According to ML-r²SCAN, Sc12Ru5Al (#71) has a R at λ = 450 nm of 53.4 %.

At the ML-r²SCAN level, Ti2NbCo (#123) shows a R at λ = 450 nm of 54.3 %.

At the ML-r²SCAN level, Ir4GaSi3 (#6) shows a R at λ = 450 nm of 42.9 %.

According to ML-r²SCAN, Ta2Ir3Ge2 (#65) has a R at λ = 450 nm of 51.2 %.

At the ML-r²SCAN level, Cr3Ni6Rh2 (#2) shows a R at λ = 450 nm of 64.0 %.

According to ML-r²SCAN, YPtP (#187) has a R at λ = 450 nm of 34.4 %.

According to ML-r²SCAN, Li3MgGa2 (#194) has a R at λ = 450 nm of 61.4 %.

According to ML-r²SCAN, SrTa2Zn9 (#141) has a R at λ = 450 nm of 52.6 %.

At the ML-r²SCAN level, Mg6Sc2AlAg2Ru8 (#99) shows a R at λ = 450 nm of 47.4 %.

At the ML-r²SCAN level, PoSb5 (#11) shows a R at λ = 450 nm of 78.5 %.

At the ML-r²SCAN level, Mg8Zn2Bi (#71) shows a R at λ = 450 nm of 77.9 %.

According to ML-r²SCAN, Ta4C2SbS (P-6m2) has a R at λ = 450 nm of 48.0 %.

According to ML-r²SCAN, ScTaSi10Ni3P9 (#129) has a R at λ = 450 nm of 50.7 %.

According to ML-r²SCAN, Ca4Pd3Ga (#25) has a R at λ = 450 nm of 47.7 %.

At the ML-r²SCAN level, Ta6WZn (#200) shows a R at λ = 450 nm of 57.5 %.

At the ML-r²SCAN level, Mg5Ru6Al (Immm) shows a R at λ = 450 nm of 46.4 %.